Estimated by a model fitted to DFT

With ML-HSE06, we obtain for a single Ti atom replacing Zr in the first coordination shell of one F atom in an interstitial position in Hf0.5Zr0.5O2 in hafnia's polar orthorhombic form, with Hf and Zr in alternate (001) planes a defect-pair binding energy for Ti_Zr(0) + F_i(-1) → Ti_Zr–F_i(-1) of 0.21 eV.
Calculations on Pt on Si's site next to interstitial vanadium (V, which isn't a vacancy) in diamond cubic Si [Fd-3m] with ML-HSE06 (remark: shallow levels aren't counted) yield a transition level above valence band (+1/0) of 0.62 eV.
With ML-r2SCAN, we obtain for interstitially diffusing Mo in the +6 charge state in TiO2 (rutile) a migration enthalpy of 1.31 eV.
With ML-predicted r2SCAN, we obtain for the interstitial Si atom, q = 0 in Ge [Fd-3m] (diamond-cubic) a migration enthalpy of 0.67 eV.
Calculations on an extra F atom between lattice sites paired with a single Na atom replacing Si at nearest-neighbour distance in alpha-quartz SiO2 [P3221] with ML-estimated HSE06 yield a stabilization energy of the pair in Na_Si(+1) + F_i(+1) → Na_Si–F_i(+2) of 1.81 eV.
With ML-HSE06, we obtain for an interstitial O atom directly beside Cd at a site normally held by Zr in m-ZrO2 (remark: shallow levels aren't counted) a -2/-4 thermodynamic level below the CBM of 2.35 eV.
With estimated HSE06, we obtain for the first-neighbour pair formed by a single O atom replacing Ga and the Y_Zn substitutional defect in InGaZnO4 [P2/m] (an ordered alloy) a binding energy with the Fermi level at the valence band's top of -0.19 eV.
With estimated r2SCAN, we obtain for the +3 state of Ti_i in InGaAs2 (ordered zinc-blende) an energy barrier for diffusion (excluding formation) of 1.19 eV.
With ML-estimated r2SCAN, we obtain for interstitial As carrying total charge -1 in fluorite CaF2 an energy barrier for diffusion (excluding formation) of 0.71 eV.
Calculations on the Be_In-Ti_In pair in cubic InP [F-43m] with ML-HSE06 yield a stabilization energy of the pair in Be_In(-1) + Ti_In(0) → Be_In–Ti_In(-1) of 0.01 eV.
With ML-estimated HSE06, we obtain for a vanadium interstitial paired with Hf replacing In in bixbyite In$_2$O$_3$ [#206] an E$_{bind}$ for Hf$_\text{In}^{+}$ + vanadium$_\text{i}^{3+}$ ⇌ (Hf$_\text{In}$-vanadium$_\text{i}$)$^{4+}$ (positive = bound) of -1.07 eV.
With ML-HSE06, we obtain for substitutional Ti on the Ga site adjacent to one Cl atom in place of a host P atom in zinc-blende GaP (remark: shallow levels aren't counted) a ε(0/-1) referenced to the valence band edge of 2.01 eV.